These calculated values have been blurred a little, so none is exact

{"compound": "La2O3", "system": "0 state of interstitial He atoms, hexagonal", "method": "approximate HSE06", "remark": "The lowest form's or the saddle's largest moves, in the smaller cell and then in HSE06, add up to over 0.8 Å, so HSE06's value is less sure", "kinetic barrier to long-range diffusion (within the (0 0 1) plane) [eV]": 1.16}
{"compound": "InP", "space_group": "F-43m", "system": "Ca migration by the vacancy mechanism, zinc-blende, on In's site, paired with a vacancy of In, charge -4", "method": "approximate r2SCAN", "remark": "The guest and the vacancy have formal charges of one sign, so they may repel, and be kept together only by the definition", "diffusion barrier (in all three dimensions) [eV]": 1.61}
{"compound": "monoclinic HfO2", "system": "Y-on-Hf substitution in the first coordination shell of the C-on-O substitution", "method": "approximate HSE06", "thermodynamic charge transition level (+2/0) from the valence band [eV]": 3.33}
{"compound": "wurtzite GaN", "system": "Ca on Ga's site next to a vacancy of Ga", "method": "approximate HSE06", "remark": "Ca_Ga–v_Ga(-4) may not be converged; Ca_Ga–v_Ga can rearrange into a lower defect", "reaction energy gain for Ca_Ga(-1) + v_Ga(-3) → Ca_Ga–v_Ga(-4) [eV]": -1.07}
{"compound": "Hf0.5Zr0.5O2 in hafnia's polar orthorhombic form, with Hf and Zr in alternate (001) planes", "system": "titanium in place of one hafnium atom beside substitutional aluminum on the hafnium sublattice", "method": "approximate HSE06", "remark": "Al_Hf–Ti_Hf can rearrange into a lower defect", "binding energy (positive if they attract) (Al_Hf(-1) + Ti_Hf(-1) → Al_Hf–Ti_Hf(-2)) [eV]": -0.18}
{"compound": "CdTe", "space_group": "F-43m", "system": "Li migration by the interstitial mechanism, zinc-blende, charge +1", "method": "approximate r2SCAN", "migration barrier (in all three dimensions) [eV]": 0.39}
{"compound": "InGaZnO4", "space_group": "P2/m", "system": "Hf on In's site next to a vacancy of Zn, an ordered alloy", "method": "approximate HSE06", "remark": "the host may rearrange around Hf_In–v_Zn(+1)", "+1/-1 ionization level above the VBM [eV]": 0.53}
{"compound": "β-Ga2O3", "space_group": "C2/m", "system": "In at a site normally held by Ga and substitutional In on the Ga site on neighbouring sites", "method": "approximate HSE06", "binding energy evaluated at mid-gap [eV]": -0.25}